formula  method  remark  static relative permittivity
non-crystalline B33C40H27 (ρ = 2.213 g/cm³)  ML-r²SCAN  a learned potential made the glass  11
amorphous B67Si21Ca7Al5 oxide  ML-r²SCAN  a learned potential made the glass  4.4
non-crystalline TeO2–ZnO–In2O3–HfO2 (77.9 mol% TeO2, 12.6 mol% ZnO, 5.3 mol% In2O3, 4.2 mol% HfO2)  ML-r²SCAN  a learned potential made the glass  19
non-crystalline La2O3–Al2O3–ZrO2 (33.9 mol% La2O3, 23.6 mol% Al2O3, 42.5 mol% ZrO2)  ML-r²SCAN  a learned potential made the glass  20
amorphous Hf77Zr13Al10 oxide  ML-r²SCAN  a learned potential made the glass  19
amorphous Hf51Sr28Al21 oxide  ML-r²SCAN  a learned potential made the glass  15
non-crystalline W12Ge55Te4Se29 (at.%)  ML-r²SCAN  a learned potential made the glass  21
amorphous In50Fe30Zn20 oxide  ML-r²SCAN  a learned potential made the glass  16
amorphous Ni53Co47 oxide  ML-r²SCAN  a learned potential made the glass  13
non-crystalline Ag19Bi6Si18S57 (at.%)  ML-r²SCAN  a learned potential made the glass  11
a-Ag68Sn8Ge24 (at.%)  ML-r²SCAN  a learned potential made the glass  21
amorphous Zr56Al24Hf20 oxide  ML-r²SCAN  a learned potential made the glass  20
non-crystalline La55P9C18N18 (at.%, ρ = 2.808 g/cm³)  ML-r²SCAN  a learned potential made the glass  20
non-crystalline Zr0.53Ba0.47O1.25N0.19  ML-r²SCAN  a learned potential made the glass  18
non-crystalline HfO2–Sc2O3–ZrO2–BaO (52.5 mol% HfO2, 11.7 mol% Sc2O3, 20.1 mol% ZrO2, 15.6 mol% BaO)  ML-r²SCAN  a learned potential made the glass  19
non-crystalline Ta2O5–Ga2O3–In2O3 (69 mol% Ta2O5, 21 mol% Ga2O3, 10 mol% In2O3)  ML-r²SCAN  a learned potential made the glass  16